formula & symmetry & functional & VBM depth below vacuum [eV] \\
\hline
ScIn$_{2}$O$_{3}$F$_{3}$(101) surface & No. 62 & ML-r2SCAN+rVV10 & 7.05 \\